Zn$_3$B$_2$S$_6$ (Cm, No. 8) was studied in ML-DFT-r2SCAN, where its cohesive energy E$_c$ equals 3.84 eV per atom.
Within ML-r2SCAN+rVV10, La$_3$Ho$_2$InS$_9$ (I-4m2, No. 119) is found to have a cohesive energy E$_c$ of 5.65 eV per atom.
Within ML-r2SCAN+rVV10, C14H15AlLaCl4NO2 (P-1) is found to have a cohesive energy E$_c$ of 4.94 eV per atom.
HfPtAs$_2$ (Pnma, No. 62) was studied in ML-DFT-r2SCAN, where its cohesive energy E$_c$ equals 5.21 eV per atom.